formula; space group; system; theory; remark; (+/0) CTL above the VBM [eV]
P21/c clinopyroxene LiScSi2O6; -; O monovacancy (V(O)); ML-DD-RSH-CAM; further charges may be stable; 5.17
orthorhombic CrO3; Ama2, orthorhombic; As at the Cr position (As(Cr)); ML-HSE; further charges may be stable; 1.64
hexagonal Si; P63/mmc, hexagonal; B on a lattice site (B(Si)); ML-r²SCAN with HSE06 band edges; further charges may be stable; 0.01
tetragonal AgGaGe2P4; I-42m, tetragonal; Ge monovacancy (V(Ge)); ML-r²SCAN with HSE06 band edges; further charges may be stable; 0.12
Sn3O2Br2; Cmcm; O vacancy; ML-r²SCAN with HSE06 band edges; further charges may be stable; 0.90
trigonal Ag2InGaO4; P-3m1, trigonal; In on the Ag site (In(Ag)); ML-r²SCAN with HSE06 band edges; further charges may be stable; 1.23
monoclinic ZnGeAsP; Cc, monoclinic; Sb at the Ge position (Sb(Ge)); ML-DD-RSH-CAM; further charges may be stable; 1.42
olivine-type Mg2GeS4; -; Ti at the Ge position (Ti(Ge)); ML-HSE; further charges may be stable; 0.01
triclinic Ca2V2O7; P-1, triclinic; Ca on the vanadium site (Ca(V)); ML-HSE; further charges may be stable; 1.79
LiScO2; R-3m; interstitial H; ML-HSE; further charges may be stable; 4.32
trigonal Cl6WO12; P3, trigonal; F at the O position (F(O)); ML-HSE; further charges may be stable; 1.77
monoclinic MgGeO3; C2/c, monoclinic; Al at the Mg position (Al(Mg)); ML-HSE; further charges may be stable; 4.53
monoclinic Sr2Bi2O5; P21/m, monoclinic; N at the O position (N(O)); ML-r²SCAN with HSE06 band edges; further charges may be stable; 0.79
tetragonal AgIn2AsSe2; I-4m2, tetragonal; F at the Se position (F(Se)); ML-r²SCAN+rVV10 with HSE06 band edges; further charges may be stable; 0.54
monoclinic SiO2; C2, monoclinic; P at the Si position (P(Si)); ML-r²SCAN with HSE06 band edges; further charges may be stable; 5.78
orthorhombic AgDyS2; Pmn21, orthorhombic; Al at the Dy position (Al(Dy)); ML-r²SCAN+rVV10 with HSE06 band edges; "further charges may be stable; 4f levels left out"; 0.07
tetragonal LiAl3As2Se2; P-4m2, tetragonal; Se on the As site (Se(As)); ML-HSE; further charges may be stable; 2.44
orthorhombic MgTi2O5; Cmcm, orthorhombic; Cl at the O position (Cl(O)); ML-HSE; further charges may be stable; 4.01
tetragonal Li2BeGeS4; I-4, tetragonal; Ge on the S site (Ge(S)); ML-r²SCAN with HSE06 band edges; further charges may be stable; 1.75
tetragonal In2AlSb3; I-4m2, tetragonal; Sn at the In position (Sn(In)); ML-HSE; further charges may be stable; 0.95
ilmenite-type CaSnO3; -; Eu at the Ca position (Eu(Ca)); ML-r²SCAN with HSE06 band edges; further charges may be stable; 3.37
PtS2; R-3m; interstitial H; ML-r²SCAN+rVV10 with HSE06 band edges; further charges may be stable; 1.27
triclinic C13H8CuN4O6; P-1, triclinic; interstitial N (N(i)); ML-HSE; further charges may be stable; 0.91
rhombohedral Ba2CaPt6S6N6; R-3, rhombohedral; N on the S site (N(S)); ML-r²SCAN with HSE06 band edges; further charges may be stable; 0.20